# Values estimated by a neural network (not simulated directly)

When Au$_2$Pd$_6$Sn (Imm2, orthorhombic) is calculated with ML-r2SCAN, the interband ε2 (0.75 eV) is 59. When NbCrRuIr (F-43m, cubic) is calculated with ML-r2SCAN, the interband ε2 (0.75 eV) is 50.7. When Y8Cu4Ge3P9Rh16 (R3m) is calculated with ML-r2SCAN, the interband ε2 (0.75 eV) is 32.4. When BaAu$_2$In$_3$ (Cmcm, orthorhombic) is calculated with ML-r2SCAN, the interband ε2 (0.75 eV) is 38.8. When SrCa3Ga4 (P4/mmm) is calculated with ML-r2SCAN, the interband ε2 (0.75 eV) is 23.5. When Rh2PdGe2 (P4/mbm) is calculated with ML-r2SCAN, the interband ε2 (0.75 eV) is 35.2. We ran ML-r2SCAN on Mg$_2$AuGe (P6$_3$/mmc, hexagonal) and found that its interband ε2 (0.75 eV) is 16.9. When HfTi2Bi (Cmcm) is calculated with ML-r2SCAN, the interband ε2 (0.75 eV) is 38.3. We ran ML-r2SCAN on Mg$_8$ZrPd$_{10}$Pt$_2$ (Imma, orthorhombic) and found that its interband ε2 (0.75 eV) is 55. When Y$_2$CoGa (P2$_1$/m, monoclinic) is calculated with ML-r2SCAN, the interband ε2 (0.75 eV) is 45.5. When Mg2Rh (Fddd) is calculated with ML-r2SCAN, the interband ε2 (0.75 eV) is 32.5. When MgNbZnIn (Pmmm, orthorhombic) is calculated with ML-r2SCAN, the interband ε2 (0.75 eV) is 17.6. We ran ML-r2SCAN on Ag$_6$In (R-3, rhombohedral) and found that its interband ε2 (0.75 eV) is 33.6. When LaNi2Ga2 (P4/nmm) is calculated with ML-r2SCAN, the interband ε2 (0.75 eV) is 52. When ZrMnSb$_2$ (P-3m1, trigonal) is calculated with ML-r2SCAN, the interband ε2 (0.75 eV) is 23.8. We ran ML-r2SCAN on Sc$_3$Au$_5$Zn (P6$_3$/mcm, hexagonal) and found that its interband ε2 (0.75 eV) is 58. We ran ML-r2SCAN on LaScIn$_4$Rh$_6$ (P-6m2, hexagonal) and found that its interband ε2 (0.75 eV) is 46.9. We ran ML-r2SCAN on Fe$_5$Al$_6$ (Pnma, orthorhombic) and found that its interband ε2 (0.75 eV) is 43.6. When Y$_3$Rh$_2$Ge$_4$ (C2/m, monoclinic) is calculated with ML-r2SCAN, the interband ε2 (0.75 eV) is 36.9. We ran ML-r2SCAN on Li$_2$ZnSn (F-43m, cubic) and found that its interband ε2 (0.75 eV) is 2.50. We ran ML-r2SCAN on Zr$_2$Ti$_2$NbFe (P6$_3$/m, hexagonal) and found that its interband ε2 (0.75 eV) is 69. We ran ML-r2SCAN on NiCr$_2$ (I4$_1$/amd, tetragonal) and found that its interband ε2 (0.75 eV) is 43.0. We ran ML-r2SCAN on ordered Hf$_{0.5}$Ti$_{0.5}$Si$_{0.5}$Sn$_{0.5}$ (P-1, triclinic) and found that its interband ε2 (0.75 eV) is 43.8. When Ni2PtAs4 (P-1) is calculated with ML-r2SCAN, the interband ε2 (0.75 eV) is 37.3. We ran ML-r2SCAN on CaHfGe$_2$ (P2$_1$/m, monoclinic) and found that its interband ε2 (0.75 eV) is 22.5. When Sc$_4$Ag$_3$Co (P4/mmm, tetragonal) is calculated with ML-r2SCAN, the interband ε2 (0.75 eV) is 24.7. When La$_4$RuIr (C2/c, monoclinic) is calculated with ML-r2SCAN, the interband ε2 (0.75 eV) is 43.8. When Ti$_6$AlAs$_2$ (P-62m, hexagonal) is calculated with ML-r2SCAN, the interband ε2 (0.75 eV) is 44.1. When Ca3Ag3Si8 (Immm) is calculated with ML-r2SCAN, the interband ε2 (0.75 eV) is 35.6. We ran ML-r2SCAN on InNbPd$_2$ (P4/m, tetragonal) and found that its interband ε2 (0.75 eV) is 46.0. We ran ML-r2SCAN on Sc$_2$NiGa (Fm-3m, cubic) and found that its interband ε2 (0.75 eV) is 24.8. When Fe$_{14}$SnP$_7$Ru$_{35}$Au (Pbam, orthorhombic) is calculated with ML-r2SCAN, the interband ε2 (0.75 eV) is 67.